Surrogate-model predictions

tetragonal MnGa(001) on orthorhombic YSi(001) by ML-predicted r2SCAN+rVV10 -> separation work 2.57 J m⁻²
hexagonal YB2(10-11) on cubic TbHg(111) by ML-predicted r2SCAN+rVV10 -> separation work 2.36 J m⁻²
cubic Co2FeAl(110) on tetragonal Sr3Ti2O7(001) by ML-predicted r2SCAN+rVV10 (remark: this method failed a lab check: work of separation) -> separation work 0.76 J m⁻²
cubic Ti2C(110) on cubic Ag(110) by ML-predicted r2SCAN+rVV10 -> separation work 3.1 J m⁻²
Pt3Sn(111) on NaF(001) (rock salt structure) by ML-predicted r2SCAN+rVV10 (remark: this method failed a lab check: a work of adhesion's change between two substrates) -> ideal work of separation (W_sep) 0.42 J m⁻²
W(110) [Im-3m] on orthorhombic Sc2S3(001) by ML-predicted r2SCAN+rVV10 (remark: this method failed a lab check: work of separation) -> separation work 1.87 J m⁻²
cubic YSb(100) on cubic YPt3(110) by ML-predicted r2SCAN+rVV10 -> separation work 2.8 J m⁻²
cubic ThRh3(111) on trigonal CaMg2As2(0001) by ML-predicted r2SCAN+rVV10 (remark: this method failed a lab check: work of separation) -> separation work 1.76 J m⁻²